Machine-learning estimates, not calculations

Formula  System  Theory  Migration barrier [eV]
bixbyite In₂O₃  interstitial Pd diffusion, q=+4  ML-estimated DFT-r2SCAN  1.69
zincblende CdTe  interstitial S diffusion, q=0  ML-predicted DFT-HSE06  0.66
zincblende ZnTe  interstitial Mn diffusion, q=0  estimated DFT-r2SCAN  0.46
corundum Al₂O₃  interstitial Ba diffusion, q=+2  ML-predicted DFT-HSE06  3.39